Machine-learning estimates, not calculations

Formula  System  Theory  Result
α-GaN  Ga on N's site next to interstitial Ga  surrogate HSE06  binding energy (positive if they attract) (Fermi level at the valence band's top) -2.39 eV
monoclinic Ga2O3  Cr at an interstitial site immediately neighbouring Zn substituting for Ga  ML-predicted HSE06  stabilization energy of the pair in Zn_Ga(0) + Cr_i(+3) → Zn_Ga–Cr_i(+3) 1.04 eV
ferroelectric orthorhombic HfO2  As_O-Te_O complex  ML-estimated HSE06  binding energy of the -3 complex 0.53 eV
4H-SiC  Li on C's site next to interstitial C  estimated HSE06  E_B (neutral) 4.39 eV